# A fitted model's guesses for materials that may not exist (not simulated directly)

We ran ML-r2SCAN+rVV10 with HSE06 band edges on P-3m1 TiSe2(0001) on Pnma BiCuS2(001) (remark: this method failed a lab check) and found that its barrier height ΦBn is 0.4 eV. We ran ML-r2SCAN with HSE06 band edges on the La(Ga) defect in AgZn3GaS5 (space group P1) (remark: further charges may be stable) and found that its charge-state transition level (0/-) referenced to the VBM is 2.9 eV. We ran ML-DFT (r2SCAN) on Ti4Mn3Al4Zn5Ni8 (space group P63/mmc) and found that its incompressibility is 138 GPa. When bilayer Ti5P2Te4 is calculated with ML-r2SCAN+rVV10 (remark: this method failed a lab check), the ideal work of separation is 0.38 J m-2.